Surrogate-model predictions

Q: What does estimated HSE06 give for a complex of substitutional iron on the gallium site and substitutional chlorine on the nitrogen site in hexagonal gallium nitride (remark: shallow levels aren't counted)?
A: The charge-state transition level (+/2+) referenced to the VBM is 1.22 eV.

Task: estimate the surrogate HSE06 result for Cl on C's site next to interstitial Li in 4H-SiC in P63mc (remark: shallow levels aren't counted).
Answer: charge-state transition level (-/0) referenced to the VBM 3.11 eV

Q: What does estimated HSE06 give for a complex of the chromium interstitial and substitutional indium on the hafnium site in monoclinic hafnia in P2₁/c (remark: shallow levels aren't counted)?
A: The charge-state transition level (0/+) referenced to the VBM is 3.07 eV.

Q: What does ML-HSE06 give for interstitial Cl next to interstitial Ni in diamond cubic Si in Fd-3m (remark: shallow levels aren't counted)?
A: The charge-state transition level (0/+) referenced to the VBM is 1.02 eV.